Estimates, from a fitted model

Table. ML-estimated lattice thermal conductivity [W/(m K)].
LuZn₂Sb₂ is 2.81
Yb₅Mg₁₀Bi₄Sb₆ is 2.47
Zn₀.₀₂InAg₀.₉₈Se₂ is 0.53
CoSi₀.₉Ge₀.₁ is 6.8
Ba₀.₉₁₀₈Ca₀.₀₀₉₂Fe₄Sb₁₂.₀₄ is 1.97
Eu₀.₉₄Ca₀.₀₆ZnSb₂ is 0.89
VCuSe₂ is 2.23
Zr0.06Sc0.94AlRe is 7.5
ZnSb2Te is 1.97
Hf₁.₀₄Mn₁.₀₃₈₈Mg₀.₀₂₁₂P₀.₉ is 10.7
Ge₂TeO is 1.79
Sr₀.₉₄Fe₄Sb₁₁.₅₉₆₈Bi₀.₄₈₃₂ is 1.51
Gd₅S₇ is 2.44
YbBi₂Ru₂ is 2.78
Ta0.81Re0.4S0.6Sb (F-43m) is 4.49
LaMg₂Ni₂ is 3.48
BaGe₂Ni₂ is 3.48
Tb2Se3 is 2.02
ZrCu₁₇As₈ is 1.01
GeBi₁.₆In₀.₄Te₄ is 0.383
LaGeTa2 (Fm-3m) is 4.82
Yb₀.₈₄₆Ca₀.₀₉₄Fe₄Sb₁₂.₀₇ is 1.21
Sb2OsC is 9.0
NiSb2Te is 2.63